Estimates, from a fitted model

Bear in mind that Na2In2OS3 has an ML-estimated direct band-gap energy of 2.11 eV.
Bear in mind that Gd2NiS4 has an ML-estimated direct band-gap energy of 1.68 eV.
Bear in mind that PtNF has an ML-estimated direct band-gap energy of 1.26 eV.